Na2SnBr6 (Ibca, orthorhombic)
functional: ML-r²SCAN+U+rVV10
hole effective mass mh*: 2.9 m_0

BaOsF6 (R-3m)
functional: ML-DFT-r2SCAN
hole effective mass mh*: 22 m_0

CaCdSn2P4 (I-4)
functional: ML-HSE06 with spin-orbit coupling where it matters, averaged at 300 K, over all directions
avg. mh* at the HSE06 level: 0.6 m_0

GdCoOTe (P-1)
functional: ML-DFT-r2SCAN
hole effective mass mh*: 1.7 m_0